ML estimates for possibly hypothetical materials (not calculations):

When the molybdenum(110)/rock salt-type magnesium oxide (001) interface is calculated with ML-r2SCAN+rVV10 with HSE06 band edges, the electron barrier is 3.05 eV. When the titanium aluminide (101)/Ca-ended orthorhombic perovskite-type calcium stannate (010) interface is calculated with ML-r2SCAN+rVV10 with HSE06 band edges, the electron barrier is -0.05 eV. When the platinum(001)/rock salt-type calcium oxide (110) interface is calculated with ML-r2SCAN+rVV10 with HSE06 band edges, the electron barrier is 2.71 eV. We ran ML-r2SCAN+rVV10 with HSE06 band edges on Au(001) on ScPO4(100) (zircon structure) and found that its electron barrier is 2.48 eV.